Neural-network predictions for real and hypothetical materials (not calculations):

[ML-r2SCAN+rVV10] Os(0001)–bismite-structured Bi₂O₃(010) interface (remark: this method failed a lab check): work of separation = 1.18 J/m²
[ML-r2SCAN+rVV10] TiAl(101)–thortveitite-structured Y₂Si₂O₇(110) interface (remark: this method failed a lab check): work of separation = 1.25 J/m²
[ML-r2SCAN+rVV10] K(110)–HfO₂(001) (baddeleyite type) interface (remark: this method failed a lab check): work of separation = 0.65 J/m²
[ML-r2SCAN+rVV10] Ta(110)–Sr-terminated cubic perovskite-structured SrVO₃(001) interface (remark: this method failed a lab check): work of separation = 1.74 J/m²
[ML-r2SCAN+rVV10] Ca(111) on MgB2(10−11) (aluminium diboride structure) (remark: this method failed a lab check): work of separation = 1.81 J/m²
[ML-r2SCAN+rVV10] Pt(001)–FeB-structured TiSi(001) interface (remark: this method failed a lab check): work of separation = 4.94 J/m²
[ML-r2SCAN+rVV10] CuZn(110) on MoO2(−101) (tugarinovite structure) (remark: this method failed a lab check): work of separation = 0.92 J/m²
[ML-r2SCAN+rVV10] Rh(111)–rock salt-structured BaO(001) interface (remark: this method failed a lab check): work of separation = 1.07 J/m²
[ML-r2SCAN+rVV10] Rh(111)–TaN-terminated ε-Fe2N-structured Ta₂N(11−21) interface (remark: this method failed a lab check): work of separation = 5.09 J/m²
[ML-r2SCAN+rVV10] Ru(0001)–anti-anatase-structured Mo₂N(101) interface (remark: this method failed a lab check): work of separation = 4.19 J/m²
[ML-r2SCAN+rVV10] Co(0001) on BaF2(111) (fluorite structure) (remark: this method failed a lab check): work of separation = 0.55 J/m²
[ML-r2SCAN+rVV10] Ga(010)–baryte-structured BaSO₄(001) interface (remark: this method failed a lab check): work of separation = 0.33 J/m²